Estimates, from a fitted model

Table. ML-estimated band gap [eV].
Ba₂SrWO₆ = 3.65
Sr2ZnO2Cl1.75Br0.25 = 3.69
Pr₂CCl₂ = 0.50
Tl₂Ti₁.₉₄Te₀.₀₆O₇ [Fd3̄m] = 2.65
Mg₀.₉₂Be₀.₀₈HgSe₂ = 1.49
Cs₂ErI₆Na = 3.91
SrSm₂Te₅O₁₄ = 3.62
AlHg₇S₆Cl₅ = 2.51